Learned estimates of DFT results for real and hypothetical materials

ML-r²SCAN run on DyNiP (space group P63/mmc) finished: bulk modulus = 135 GPa
ML-r²SCAN run on Li2ThPt2 (space group R-3m) finished: bulk modulus = 80 GPa
ML-r²SCAN+rVV10 run on Y2Sc4S3 (space group P4/nmm) finished: bulk modulus = 83 GPa
ML-r²SCAN run on Li2CeP2 (space group P-3m1) finished: bulk modulus = 56 GPa
ML-r²SCAN run on Sc2RuSnC (space group P4/mmm) finished: bulk modulus = 136 GPa
ML-r²SCAN run on RbLi2Au4 (space group P4/mmm) finished: bulk modulus = 43.6 GPa
ML-r²SCAN run on Y3GaSe6 (space group Cmc21) finished: bulk modulus = 58 GPa
ML-r²SCAN run on Hg3Ge18O6N20 (space group P-6) finished: bulk modulus = 93 GPa
ML-r²SCAN run on Ti3Nb7B20 (space group Pmmm) finished: bulk modulus = 285 GPa
ML-r²SCAN run on Ti3MnNbGa2Pt (space group Cm) finished: bulk modulus = 148 GPa
ML-r²SCAN run on K2Sr8Te9 (space group P2/m) finished: bulk modulus = 29.3 GPa
ML-r²SCAN run on Sc5ZnInNi2Pd7 (space group P1) finished: bulk modulus = 132 GPa
ML-r²SCAN run on Mn25Si6B4 (space group P41) finished: bulk modulus = 116 GPa
ML-r²SCAN+rVV10 run on Zn3Sn2As4S (space group I-4m2) finished: bulk modulus = 67 GPa
ML-r²SCAN+rVV10 run on SrTaAlCoGe2 (space group Cm) finished: bulk modulus = 96 GPa
ML-r²SCAN run on KZr2S3 (space group Ima2) finished: bulk modulus = 69 GPa